Output of a DFT surrogate for real and hypothetical materials (not first-principles results)

With ML-r2SCAN meta-GGA, we obtain for Na₇NbO₆ in R3 (calculated at 300 K) a lattice thermal conductivity of 2.71 W m⁻¹ K⁻¹.
With ML-r2SCAN meta-GGA, we obtain for B2(HAsO3)3 in P63/m (at 300 K) a lattice thermal conductivity of 1.75 W m⁻¹ K⁻¹.
Calculations on SrAuO2 in C2/m (at 300 K) with ML-r2SCAN meta-GGA yield a lattice thermal conductivity of 6.2 W m⁻¹ K⁻¹.
Calculations on AlBiSeO₆ in P312 (calculated at 300 K) with ML-r2SCAN+U yield a lattice thermal conductivity of 6.5 W m⁻¹ K⁻¹.
Calculations on SrCo(AsO₄)F₂ in P2₁/c (calculated at 300 K) with ML-r2SCAN+U yield a lattice thermal conductivity of 1.65 W m⁻¹ K⁻¹.
Calculations on Y₂HfO₄S in Pbcm (calculated at 300 K) with ML-r2SCAN meta-GGA yield a lattice thermal conductivity of 4.7 W m⁻¹ K⁻¹.
Calculations on SrNb₂O₆ (strontium metaniobate) in P4/mmm (calculated at 300 K) with ML-r2SCAN meta-GGA yield a lattice thermal conductivity of 5.8 W m⁻¹ K⁻¹.
With ML-r2SCAN+rVV10, we obtain for Sr2Mg4Sc2S9 in Pnma (at 300 K) a lattice thermal conductivity of 2.00 W m⁻¹ K⁻¹.
With ML-r2SCAN+U, we obtain for Ba3Sr3Co2Sb4O18 in P63/mcm (at 300 K) a lattice thermal conductivity of 1.60 W m⁻¹ K⁻¹.
With ML-r2SCAN meta-GGA, we obtain for LiSi3N4 in Pbcn (at 300 K) a lattice thermal conductivity of 39 W m⁻¹ K⁻¹.
Calculations on GdBiO₄ in C2/c (calculated at 300 K) with ML-r2SCAN meta-GGA yield a lattice thermal conductivity of 4.6 W m⁻¹ K⁻¹.
Calculations on CsRbSnTeS3 in P1 (at 300 K) with ML-r2SCAN+rVV10 yield a lattice thermal conductivity of 0.48 W m⁻¹ K⁻¹.
Calculations on BiGa2Te4 in P4/nnc (at 300 K) with ML-r2SCAN+rVV10 yield a lattice thermal conductivity of 2.06 W m⁻¹ K⁻¹.
With ML-r2SCAN meta-GGA, we obtain for Ba₂YbTaO₆ in P2₁/c (calculated at 300 K) a lattice thermal conductivity of 2.36 W m⁻¹ K⁻¹.
With ML-r2SCAN meta-GGA, we obtain for PbAs2O6 in Pnma (at 300 K) a lattice thermal conductivity of 2.10 W m⁻¹ K⁻¹.
Calculations on Mg2C3 in C2/m (at 300 K) with ML-r2SCAN meta-GGA yield a lattice thermal conductivity of 13.2 W m⁻¹ K⁻¹.